{"formula": "CsSmGeSe₃S", "sg": "P4̄", "xc": "ML-r²SCAN+rVV10 shifted to the HSE06 gap", "Δn (long-wavelength limit)": 0.118}